Estimates only: a machine-learned model predicted what each named method would give, and no value below is a calculation or measurement. Some random noise has been added.

Note that the ML-estimated r2SCAN+rVV10 relaxed adhesion energy (work per area to split the interface, minimized over which surface keeps the impurity) for In(101) on B-ended CuAl2-type Mo2B(001) with Cr at a dose of 7.6e14 cm^-2 trapped beneath the film (remark: this method has passed no lab check, and failed one on pairs that react) is 3.0 J/m2.
The ML-estimated r2SCAN data give the interfacial segregation energy for substitutional Mg at the buried interface of Nb-covered SiGe(001) (remark: an idealized interface) as -2.1 eV.
For the interfacial dopant segregation energy for the Yb/Si(110) heterointerface hosting Mg at a site normally held by Si (remark: an idealized interface), the ML-estimated r2SCAN value is -3.30 eV.
This section concerns the interface between Au(111) and CuAl2-type Ta2Si(112) containing 13.7 Cr atoms per square nanometre (remark: this method has passed no lab check, and failed one on pairs that react), whose relaxed film-substrate work of separation in ML-estimated r2SCAN+rVV10 is 3.4 J/m2.
